Estimated by a model fitted to DFT

Q: What does surrogate HSE06 give for Ge on Al's site next to interstitial Mn in θ-Al2O3 (C2/m)?
A: The binding energy (positive if they attract) (between neutral defects) is 1.1 eV.

Q: What does ML-r2SCAN give for Ni(C) diffusing via V(C) in charge state 0 in 4H-SiC?
A: The migration enthalpy is 4.4 eV.

Task: estimate the ML-HSE06 result for Ga in place of one O atom paired with Hf substituting for Y in cubic Y2O3 (Ia-3).
Answer: binding energy (positive if they attract) (Ga_O(-1) + Hf_Y(0) → Ga_O–Hf_Y(-1)) 0.88 eV

Q: What does ML-estimated HSE06 give for the Al_Ge-K_i complex in germanium?
A: The binding energy (positive if they attract) (Al_Ge(-1) + K_i(+1) → Al_Ge–K_i(0)) is 0.41 eV.

Task: estimate the surrogate r2SCAN result for La_int in charge state +3 in bulk 2H-WSe2.
Answer: hopping barrier for long-range diffusion 1.62 eV

Q: What does ML-predicted r2SCAN give for Pt on interstitial sites in the 0 charge state in ZrO2 (P42/nmc) (tetragonal)?
A: The long-range migration barrier is 1.5 eV.

Task: estimate the surrogate HSE06 result for Sr on La's site next to interstitial C in hexagonal La2O3 (P-3m1) (remark: shallow levels aren't counted).
Answer: E(+3/+1) − E_VBM 3.06 eV

Q: What does ML-estimated r2SCAN give for Ge_i carrying total charge -2 in ZnS (zinc-blende)?
A: The migration barrier is 0.93 eV.

Task: estimate the ML-predicted HSE06 result for Si substituting Te and migrating via a Te vacancy in charge state +2 in ZnTe (zinc-blende).
Answer: hopping barrier for long-range diffusion 1.41 eV

Task: estimate the estimated HSE06 result for the Sb_Al-Sn_Al pair in rhombohedral LaAlO3.
Answer: energy gain upon Sb_Al(0) + Sn_Al(0) + e⁻ → Sb_Al–Sn_Al(-1) 0.17 eV

Q: What does ML-predicted HSE06 give for Sr on Zn's site next to interstitial Na in InGaZnO4 (P2/m) (an ordered alloy)?
A: The binding energy (positive if they attract) (Sr_Zn(0) + Na_i(+1) → Sr_Zn–Na_i(+1)) is 0.12 eV.

Task: estimate the ML-estimated HSE06 result for C_Te bound to a nearest-neighbour Te vacancy with charge -2 in CdTe (F-43m) (zinc-blende).
Answer: diffusion barrier 1.9 eV

Task: estimate the estimated HSE06 result for Be on the Si site next to C on the O site in alpha-quartz SiO2 (remark: shallow levels aren't counted).
Answer: position of the 0/-1 level above the VBM 4.85 eV

Q: What does ML-predicted HSE06 give for As on O's site next to Mo on Ga's site in β-Ga2O3 (remark: shallow levels aren't counted)?
A: The transition level above valence band (+7/+6) is 0.39 eV.

Q: What does ML-HSE06 give for a Ge atom occupying a Si site next to a Pd_Si substitution in diamond cubic Si (Fd-3m) (remark: shallow levels aren't counted)?
A: The +1/0 level relative to the VBM is 0.32 eV.

Task: estimate the estimated HSE06 result for a complex of a Re atom occupying a Ga site and a missing Ga atom in cubic GaP.
Answer: neutral-state association energy 1.57 eV

Q: What does surrogate HSE06 give for the As_O-Zr_Hf complex in monoclinic HfO2 (remark: shallow levels aren't counted)?
A: The ε(+1/-1) referenced to the valence band edge is 2.41 eV.

Task: estimate the ML-predicted HSE06 result for the 1NN complex of Mo on the B sublattice with the O_i defect in zinc-blende BAs (remark: shallow levels aren't counted).
Answer: +3/+2 level, VBM-referenced 0.11 eV

Q: What does ML-predicted HSE06 give for substitutional Si on the Hf site directly beside the Te_O substitutional defect in hafnon (HfSiO4)?
A: The charge-conserving binding energy for Si_Hf(-1) + Te_O(0) → Si_Hf–Te_O(-1) is 1.97 eV.

Q: What does ML-r2SCAN give for Ba migration by the interstitial mechanism in GaAs (F-43m) (zinc-blende, charge +2)?
A: The migration barrier is 1.44 eV.

Task: estimate the estimated HSE06 result for iron substituting for silicon next to substitutional sulfur on the nitrogen sublattice in orthorhombic Si2N2O.
Answer: charge-conserving binding energy for Fe_Si(-2) + S_N(-1) → Fe_Si–S_N(-3) -0.25 eV

Task: estimate the ML-r2SCAN result for C atom at an interstitial site in charge state 0 in Y3Al5O12 (garnet).
Answer: long-range migration barrier 1.41 eV

Q: What does estimated HSE06 give for N at an As site beside F on the As site in zinc-blende AlAs?
A: The binding energy for F_As(0) + N_As(0) → F_As–N_As(0) is 0.42 eV.

Q: What does estimated HSE06 give for a chlorine atom occupying an oxygen site next to iron on the zirconium site in zircon-type ZrSiO4?
A: The pair binding energy at total charge -2 is 1.08 eV.

Task: estimate the surrogate HSE06 result for a vacancy of S next to interstitial Be in 2H-WS2 (P63/mmc).
Answer: binding energy, neutral complex from neutral partners 2.18 eV

Task: estimate the ML-estimated HSE06 result for interstitial Mn next to interstitial N in wurtzite AlN (P63mc).
Answer: binding energy at E_F = the conduction band's bottom 1.06 eV

Task: estimate the surrogate HSE06 result for H atom at an interstitial site carrying total charge -1 in InGaAs2 (P-4m2) (ordered zinc-blende).
Answer: migration barrier 0.75 eV

Task: estimate the ML-HSE06 result for the Be_In-O_P pair in zinc-blende InP.
Answer: neutral binding energy 1.85 eV

Q: What does estimated HSE06 give for C on N's site next to Ga on Si's site in β-Si3N4?
A: The binding energy of the +2 complex is 0.69 eV.

Q: What does surrogate HSE06 give for the nearest-neighbour pair of Cl on the O sublattice and the Al-on-Cu substitution in Cu2O (Pn-3m)?
A: The association energy for Al_Cu(0) + Cl_O(+1) → Al_Cu–Cl_O(+1) is 0.8 eV.

Q: What does surrogate r²SCAN give for vanadium migration by the interstitial mechanism in TiO2 (I41/amd) (anatase, charge +2)?
A: The migration barrier is 1.19 eV.

Task: estimate the surrogate HSE06 result for a nearest-neighbor pair of Ga in place of one Ge atom and C replacing a Ge atom in alpha-quartz GeO2 (P3121).
Answer: energy lowering upon pairing, C_Ge(+1) + Ga_Ge(0) → C_Ge–Ga_Ge(+1) 0.84 eV